At the ML-r2SCAN meta-GGA level, cubic HfTaV₄ (No. 216) shows a magnitude of the spin polarisation of the Fermi-level density of states of 43 %. At the ML-r2SCAN meta-GGA level, cubic Mn₁₂CoCu₂Au (No. 225) shows a magnitude of the spin polarisation of the Fermi-level density of states of 16 %. According to ML-r2SCAN meta-GGA, cubic AgMn₇Se₈ (No. 225) has a magnitude of the spin polarisation of the Fermi-level density of states of 57 %. According to ML-r2SCAN+rVV10, rhombohedral Sc₃Sb₅OsO₁₀ (No. 160) has a magnitude of the spin polarisation of the Fermi-level density of states of 10 %.